Ba2 Ge3 In1 Mg4 in P-4m2; ML-r2SCAN meta-GGA; ρ_0λ product: 30 ×10⁻¹⁶ Ω m²
Al1 Mn2 Pd1 in P4/mmm; ML-r2SCAN meta-GGA; ρ_0λ product: 14 ×10⁻¹⁶ Ω m²
Ba2 Ga5 Nb3 in P-4m2; ML-r2SCAN meta-GGA; ρ_0λ product: 27 ×10⁻¹⁶ Ω m²
Ga3 Mg2 Pt4 Zr1 in P-4m2; ML-r2SCAN meta-GGA; ρ_0λ product: 19 ×10⁻¹⁶ Ω m²
As2 Co3 Cu1 in P4/mmm; ML-r2SCAN meta-GGA; ρ_0λ product: 14 ×10⁻¹⁶ Ω m²
Nb6P2B in C2/m; ML-r2SCAN meta-GGA; ρ_0λ product: 17 ×10⁻¹⁶ Ω m²
Al2 Gd5 Rh6 Si5 in P3m1; ML-r2SCAN meta-GGA; ρ_0λ product: 27 ×10⁻¹⁶ Ω m²
Ga1 Rh1 Sc3 in Fmmm; ML-r2SCAN meta-GGA; ρ_0λ product: 23 ×10⁻¹⁶ Ω m²